Formula	Theory	Density [g cm⁻³]
amorphous Si78Ti15Sr7 oxynitride with 12% N	an ML model of a learned potential	2.62
a-GeSiTe (atomic ratio Ge:Si:Te = 24:63:13)	an ML model of a learned potential	4.14
amorphous Sc67La23Si10 oxide	an ML model of a learned potential	4.44
a-GeAsSe (atomic ratio Ge:As:Se = 14:13:73)	an ML model of a learned potential	4.04
a-GaSbSeS (atomic ratio Ga:Sb:Se:S = 7:6:79:8)	an ML model of a learned potential	4.22
a-GeSiS (atomic ratio Ge:Si:S = 19:18:63)	an ML model of a learned potential	2.22
a-Al–Sc–Si–O (26.5 at.% Al, 7 at.% Sc, 5.4 at.% Si and 61.1 at.% O)	an ML model of a learned potential	2.98
a-Al–Ge–Sr–O–N (23.5 at.% Al, 14.4 at.% Ge, 3.3 at.% Sr, 41.8 at.% O and 17.1 at.% N)	an ML model of a learned potential	3.53
amorphous Al46Sc30Te24 oxide	an ML model of a learned potential	3.83
a-Si–Ba–O (30.1 at.% Si, 4.9 at.% Ba and 65 at.% O)	an ML model of a learned potential	2.68
a-Si–Nb–O (29.5 at.% Si, 3.3 at.% Nb and 67.2 at.% O)	an ML model of a learned potential	2.37
a-Te–Ta–Ca–O–N (30.8 at.% Te, 4.8 at.% Ta, 1.5 at.% Ca, 38.4 at.% O and 24.5 at.% N)	an ML model of a learned potential	5.07
amorphous Si51Ho34Y15 oxynitride with 6% N	an ML model of a learned potential	4.28
a-Si–La–Y–O–N (23.8 at.% Si, 8.6 at.% La, 3.6 at.% Y, 60.1 at.% O and 3.8 at.% N)	an ML model of a learned potential	3.69
a-Sc–Si–Y–O–N (16.8 at.% Sc, 14.4 at.% Si, 8.8 at.% Y, 44.9 at.% O and 15 at.% N)	an ML model of a learned potential	3.81
amorphous Si51As10Se39	an ML model of a learned potential	3.35